A fitted model's guesses for materials that may not exist (not calculations).

Calculations on the VI2 bilayer with ML-r²SCAN+rVV10 (remark: this method failed a lab check) yield a work of separation of 0.21 J/m^2. Calculations on a (111)-oriented surface of Dy3Y3ScInO12 in #206 with ML-r2SCAN meta-GGA (remark: 4f levels left out) yield an ionization potential of 5.8 eV. Calculations on the (001) surface of C6H4Br3CsN2O3 in P21/m (from the bulk band edges) with ML-r²SCAN+rVV10 yield an ionization potential of 5.7 eV. With ML-r²SCAN with HSE06 band edges, we obtain for a bromine-for-oxygen substitution in ordered CuGa0.5Al0.5O2 in #164 (remark: further charges may be stable) a donor level (+/0) above Ev of 2.7 eV. With ML-r2SCAN meta-GGA, we obtain for Sr2La8ScAl8InO29 in P1 a G-modulus of 110 GPa. Calculations on the (11-22) surface of Sc in P63/mmc with ML-r2SCAN meta-GGA yield an E_vac − EF of 3.3 eV. Calculations on melt-quenched amorphous 53.8Y2O3–24.6ZrO2–16.9HfO2–4.6SiO2 (mol%) with ML-r²SCAN with HSE06's shift (remark: a learned potential made the glass; this method failed a lab check) yield a predicted Tauc-plot optical bandgap of 5.4 eV. Calculations on Cr(110) on MgGa2O4(001) (spinel structure) with ML-r²SCAN+rVV10 with HSE06 band edges yield a ΦBn of 1.0 eV. Calculations on Co2Ni3B2 in #15 with ML-r2SCAN meta-GGA yield an unscreened plasma frequency of 3.3 eV. With ML-r2SCAN meta-GGA, we obtain for Tb(SH)3 in #176 an electronic dielectric constant of 4.6. Calculations on Ir2O3F in #143 with ML-DFT-LDA yield a compression modulus of 217 GPa. With ML-r²SCAN+rVV10, we obtain for melt-quenched amorphous 70.2In2O3–22.1Ga2O3–7.7GeO2 (mol%) (remark: a learned potential made the glass) a mass density (ρ) of 6.5 g/cm3. With ML-r²SCAN, quasi-harmonic to first order, we obtain for Nb3MoMn8 in #156 an αV/3 at room temperature (r2SCAN) of 10 ppm/°C. Calculations on a (010)-oriented surface of Bi2ZnO5 in #61 with ML-r2SCAN meta-GGA yield an ionization potential of 5.6 eV. With ML-r²SCAN+U, we obtain for LuScAl2O6 in Ibca (at 300 K) an isotopically pure lattice thermal conductivity of 7 W/m·K. Calculations on PbSnO3/KTaxNb1−xO3 (x = 0.75), pseudomorphic on LaScO3(001) with an ML model of a dielectric-dependent hybrid + SOC (remark: this method failed a lab check) yield a valence band discontinuity ΔEv (positive if higher in PbSnO3) of 0.4 eV. With ML-r²SCAN+rVV10, we obtain for ordered KMg0.5Hg0.5Br3 in #225 a compression modulus of 31 GPa. Calculations on Ag2AuSbS4 in #31 with ML-HSE06 hybrid DFT yield an electronic dielectric constant of 7.0. Calculations on a manganese-for-zinc substitution in ZnGeO3 (zinc metagermanate) in #148 with ML-HSE06 hybrid DFT (remark: further charges may be stable) yield a donor level (+/0) above Ev of 2.1 eV. With ML-r2SCAN meta-GGA, we obtain for a (110)-oriented surface of RbGeOF in #33 an ionization potential of 3.8 eV. Calculations on Si1−xGex (x = 0.6875)/Si0.6875Ge0.1875Sn0.125, pseudomorphic on Si(110) with ML-HSE06 + SOC (remark: this method failed a lab check) yield a valence band discontinuity ΔEv (positive if higher in Si0.3125Ge0.6875) of 0.1 eV. Calculations on a (11-20)-oriented surface of Sb3IrO6 in #148 with ML-r2SCAN meta-GGA yield an ionization potential of 4.6 eV. Calculations on a (001)-oriented surface of Rb3PS4 (rubidium tetrathiophosphate) in #62 with ML-r2SCAN meta-GGA yield a γ_surf of 0.2 J/m^2. Calculations on P-3m1 CaMg2N2(0001) on I-42d CuInS2(101) with ML-r²SCAN+rVV10 with HSE06 band edges yield a valence band discontinuity ΔEv (positive if higher in CaMg2N2) of 0.3 eV. With ML-r²SCAN+rVV10, we obtain for Pb4As3 in #220 an E_f of 0.0 eV/atom. Calculations on SrLa2B10O19 in C2 (at 300 K) with ML-r2SCAN meta-GGA yield an isotopically pure lattice thermal conductivity of 5 W/m·K. Calculations on Rb2MnFeH6 in P-3m1 with ML-r2SCAN meta-GGA yield an electronic dielectric constant of 3.7. Calculations on Tb3Ti5Co3Re7 in #166 with ML-r2SCAN meta-GGA yield an unscreened plasma frequency of 2.3 eV. With ML-HSE06 on a learned potential's paths, we obtain for O migration by the vacancy mechanism in BaTa2O6 in C2/c (charge: -2, path: the easiest) a barrier height for migration of 0.7 eV. Calculations on a nitrogen-for-oxygen substitution in CaTiTeO6 in #149 with ML-r²SCAN with HSE06 band edges (remark: further charges may be stable) yield an acceptor level (0/-) above Ev of 2.6 eV. Calculations on In2CeF6 in P-3m1 with ML-r²SCAN+U+rVV10 yield an electron effective mass m* of 34 m_0. With ML-r2SCAN meta-GGA, we obtain for Fe3InSn5 in P6/mmm an unscreened plasma frequency of 3.8 eV.